Within ML-DFT (r2SCAN), a largely disordered Ag$_3$Ru electrode on amorphous ZrO$_2$, with 7 O/nm² at the interface (remark: a learned potential made the glass; this method failed a lab check) is found to have a metal gate effective work function of 5.78 eV.
Within ML-r2SCAN+rVV10, ordered K$_{0.6}$Li$_{0.4}$I$_{0.6}$Br$_{0.4}$ in R3m is found to have a hole effective mass m$_p$* of 2.29 m_0.